Properties predicted by machine learning for possibly hypothetical materials.

crystal & space group & method & bulk elastic modulus [GPa] \\
\hline
Sc$_4$PdCo$_5$ & No. 12 & ML-r2SCAN & 115 \\
LiPt2Sn4 & R-3m & ML-PBEsol & 91 \\
Lu2Fe3Cu6BO12 & Pm & ML-r2SCAN+U & 129 \\
Y2Zr6O15 & P3m1 & ML-PBEsol & 191 \\
Ti$_7$Si$_3$Ge$_7$Ir$_{17}$ & No. 164 & ML-r2SCAN & 245 \\
Ti2GaN & P63/mmc & ML-r2SCAN & 172 \\
La$_{10}$Si$_3$SbAtPb$_5$ & No. 189 & ML-r2SCAN+rVV10 & 54 \\
Pd$_4$AgTl$_3$ & No. 123 & ML-r2SCAN & 112 \\
K$_2$CsTiOF$_5$ & No. 79 & ML-r2SCAN & 32 \\
ZrIrPtCu & No. 47 & ML-r2SCAN & 223 \\
Zr2S3 & R-3 & ML-r2SCAN & 80 \\
diphosphorus trisulfide & No. 14 & ML-r2SCAN+rVV10 & 18 \\
Gd$_3$CaGaO$_7$ & No. 173 & ML-r2SCAN & 124 \\
ErGa8Ag2Au4 & I4cm & ML-r2SCAN & 95 \\
TiCu$_3$BiP$_3$ & No. 160 & ML-r2SCAN+D4 & 89 \\
Ir$_6$ZnGa & No. 44 & ML-r2SCAN & 300 \\